Estimates for ideal, clean interfaces

Formula  Functional  Remark  Work of separation [J/m²]
NiSi2(111) (Fm-3m)/InBi(001) (P4/nmm)  estimated r²SCAN+rVV10  -  0.7
CoAl(110) (Pm-3m)/Sr(0001) (P63/mmc)  estimated r²SCAN+rVV10  -  2.11
RbO(011) (Immm)/SiO2(10-10) (P3221)  estimated r²SCAN+rVV10  -  0.92
YN(100) (Fm-3m)/SiC2N4(100) (Pn-3m)  estimated r²SCAN+rVV10  -  1.11
Ag2O3(010) (Fdd2)/CuI(110) (F-43m)  estimated r²SCAN+rVV10  -  1.34
WSi2(101) (I4/mmm)/IrF3(0001) (R-3c)  estimated r²SCAN+rVV10  this method failed a lab check: work of separation  3.53
Fm-3m Co2MnSi(110) on Pnma YF3(010)  estimated r²SCAN+rVV10  this method failed a lab check: work of separation  0.38
ZnAl2Se4(100) (I-4)/FeP2(101) (Pnnm)  estimated r²SCAN+rVV10  -  0.7
Be(0001) on ZnO(10−10) (wurtzite structure)  estimated r²SCAN+rVV10  this method failed a lab check: a work of adhesion's change between two substrates  1.75
I4/mmm TiH2(101) on R-3m PdCoO2(0001)  estimated r²SCAN+rVV10  -  4.13
W(110) (Im-3m)/Na3As(0001) (P63/mmc)  estimated r²SCAN+rVV10  this method failed a lab check: work of separation  1.1
HfC(100) (Fm-3m)/AgGaTe2(110) (I-42d)  estimated r²SCAN+rVV10  this method failed a lab check: work of separation  0.72
YbIn(110) (Pm-3m)/LaPb3(100) (Pm-3m)  estimated r²SCAN+rVV10  -  1.44
Ca3VN3(010) (Cmcm)/Na2Te(111) (Fm-3m)  estimated r²SCAN+rVV10  -  0.78
Hf(10-11) (P63/mmc)/Ti(0001) (P63/mmc)  estimated r²SCAN+rVV10  -  3.9
Cu2CdGeSe4(001) (I-42m)/ThOTe(001) (P4/nmm)  estimated r²SCAN+rVV10  -  0.49